Every entry in this file is a machine-learned estimate of what the listed functional would return, not a calculated or measured result. Some random noise has been added.

Property: relaxed separation energy per unit area; system: an interface holding Cl at 1/4 monolayer coverage between Sn(100) and matlockite-type LaOBr(001) (remark: this method failed a lab check: a work of adhesion's change between two substrates); ML-estimated r2SCAN+rVV10 value: 0.4 J/m².
Q: What is the ML-estimated r2SCAN interfacial work of separation (both surfaces relaxed, impurity retained by the one that binds it more strongly) for a film of K(110) on MoC(10-11) (tungsten carbide structure) with a sheet density of 9.1e14 N atoms per cm² at the interface (remark: not checked against measurements)? A: 1.86 J/m².
Note that the ML-estimated r2SCAN interfacial work of separation for the interface between Sc(0001) and In2O3(110) (bixbyite structure) containing S impurities at 1.2e15 cm⁻² (remark: not checked against measurements) is 4.5 J/m2.
At the ML-estimated r2SCAN+rVV10 level, the work of adhesion (energy per area to part the interface into relaxed surfaces, leaving the impurity where the energy is lower) for the Co(0001)/VB(111) (CrB structure) boundary decorated with 7.2 atoms/nm² of H (remark: this method has passed no lab check, and failed one on pairs that react) is 3.8 J/m2.
In this work, the relaxed adhesion energy (work per area to split the interface, minimized over which surface keeps the impurity) for the Au(001)/Ga2O3(010) (β-gallia structure) junction incorporating F at 0.56 monolayer coverage (remark: this method failed a lab check: a work of adhesion's change between two substrates) at the ML-estimated r2SCAN+rVV10 level is about 2.0 J/m².
Going by ML-estimated r2SCAN, the relaxed separation energy per unit area for an interface holding C at a dose of 1.1e15 cm^-2 between Pb(001) and LaB6(111) (calcium hexaboride structure) (remark: not checked against measurements) should be 0.5 J/m2.
Method: ML-estimated r2SCAN; property: work of separation (relaxed, with the impurity staying on whichever surface gives the lower energy); structure: the Sb(0001)/β-gallia-type Al2O3(100) interface with F at a coverage of 1.33 ML (remark: not checked against measurements); value: about 0.0 J/m².
The entry for the Zr(0001)/Ti-ended TiB2(0001) (aluminium diboride structure) stack with H at 0.25 monolayer coverage between the layers (remark: this method has passed no lab check, and failed one on pairs that react) records the ML-estimated r2SCAN+rVV10 work of adhesion (energy per area to part the interface into relaxed surfaces, leaving the impurity where the energy is lower) as about 3.8 J/m².
The separation energy per unit area (after relaxation, impurity kept on the side that minimizes the energy) that ML-estimated r2SCAN+rVV10 assigns to the Ir(111)-on-Pd2Si(0001) (Fe2P structure) interface carrying B at a coverage of 1/3 ML (remark: this method has passed no lab check, and failed one on pairs that react) is 3.7 J/m².
For a system consisting of the Pd(111)/baddeleyite-type ZrO2(111) interface after the addition of 5.1 Mg atoms per square nanometre (remark: not checked against measurements), the ML-estimated r2SCAN interfacial work of separation (both surfaces relaxed, impurity retained by the one that binds it more strongly) is 1.11 J/m².
ML-estimated r2SCAN | an overlayer of Ag(001) on ZnO(10-10) (wurtzite structure) with 5.0 atoms/nm² of N at the buried interface (remark: not checked against measurements) | interfacial work of separation | about 0.1 J/m2
The ML-estimated r2SCAN functional places the relaxed separation work for TiN(001) in contact with BaO-ended BaTiO3(001) (cubic perovskite structure) across an interface containing Mg at a dose of 5.0e14 cm^-2 (remark: not checked against measurements) at about 0.5 J/m2.
Using ML-estimated r2SCAN+rVV10, we find that the relaxed interfacial work of separation for an overlayer of In(101) on Al-ended Ta2AlC(0001) (211 MAX structure) with a sheet density of 1.4e15 Cl atoms per cm² at the buried interface (remark: this method has passed no lab check, and failed one on pairs that react) is 1.0 J/m2.
For a layer of Pt3Sn(111) on a substrate of V-ended VB2(0001) (aluminium diboride structure) with N impurities at 9.0e14 cm⁻² sandwiched between them (remark: this method has passed no lab check, and failed one on pairs that react), we find the ML-estimated r2SCAN+rVV10 relaxed work of separation to be about 1.8 J/m2.
Entry for the Co(0001)/rock salt-type LiF(001) interface with 4.8e14 atoms/cm² of S (remark: not checked against measurements): ML-estimated r2SCAN work of separation after relaxation = 0.24 J/m2.
At the ML-estimated r2SCAN+rVV10 level, the relaxed work of adhesion for Rh(111) deposited over 0.40 ML of Al on LaPO4(010) (monazite structure) (remark: this method failed a lab check: a work of adhesion's change between two substrates) is about 0.9 J/m2.
Modelling the In(101)/MoSi-ended A15-type Mo3Si(001) boundary decorated with 1.2e15 C atoms per square centimetre (remark: not checked against measurements) with ML-estimated r2SCAN, one finds that the impurity-modified work of separation is 0.6 J/m2.
When CoAl(110) deposited over 12.8 atoms of Al per square nanometre on baddeleyite-type ZrO2(-111) (remark: not checked against measurements) is treated with ML-estimated r2SCAN, the relaxed separation work is 0.94 J/m².
